Machine-learning estimates, not calculations

Calculations on Be on the Hf site complexed with Si on the Hf site in baddeleyite-type hafnium oxide with surrogate HSE06 yield a binding energy (positive if they attract) (Be_Hf(-2) + Si_Hf(-1) → Be_Hf–Si_Hf(-3)) of 0.35 eV.